Q: What does ML-r2SCAN meta-GGA give for C4CoSc3 (space group Immm)?
A: The C11 is 351 GPa.

Task: estimate the ML-r2SCAN+rVV10 result for Bi4O3 (space group R-3m).
Answer: C11 104 GPa

Q: What does ML-r2SCAN meta-GGA give for Mn5Zn (space group P4/mmm)?
A: The C11 is 128 GPa.

Task: estimate the ML-r2SCAN+rVV10 result for CuGeS7Y3 (space group P6_3).
Answer: C11 135 GPa